Output of a DFT surrogate for known or invented materials (not simulated directly).

BrRu3C2 (P6/mmm); ML-r2SCAN meta-GGA; resistivity at 300 K 40 μΩ cm
orthorhombic ErIr3Be2 (Imma), (101)-oriented surface; ML-DFT (PBEsol); surface energy 2.3 J/m²
ZnTiO3(10−14) (ilmenite type)–Cu(001) interface; ML-r²SCAN+rVV10 with HSE06 band edges; electron barrier 1.3 eV
hexagonal MnSn2 (P6_222), (0001)-oriented surface; ML-r2SCAN meta-GGA; work function 4.2 eV
rhombohedral InGa(BO3)2 (R-3), v_O[0], at the O-rich extreme; ML-r2SCAN meta-GGA; formation energy 5.9 eV
triclinic C14H14N2O2S2 (P-1); ML-r2SCAN meta-GGA; mean linear thermal expansion at 300 K 22 ppm/K
Pm-3m YB6(110) on I4/mmm Sr3Ti2O7(001); ML-r²SCAN+rVV10 with HSE06 band edges (remark: this method failed a lab check); electron barrier 0.1 eV
SrZr0.25Ti0.75O3/CaTiO3 heterojunction on LaGaO3(001); an ML model of a dielectric-dependent hybrid+SOC (remark: this method failed a lab check); electron barrier from the first layer into the second 0.2 eV
amorphous SiO2/HfO2 with an oxide layer of 50% Ta and 50% La; ML-r2SCAN meta-GGA (remark: a learned potential made the glass; this method failed a lab check; the HfO2 is largely crystalline); threshold shift -0.36 V
tetragonal Be2SnGeAs4 (I-4), Ni_Ge; ML-r²SCAN with HSE06 band edges (remark: further charges may be stable); transition level above valence band (0/-1) 0.3 eV
YMoO3 (R3c); ML-r2SCAN meta-GGA; mean electron effective mass 1.9 electron masses
FeTaP metallic glass (atomic ratio Fe:Ta:P = 83:5:12); ML-r2SCAN meta-GGA (remark: a learned potential made the glass); formation energy 0.0 eV/atom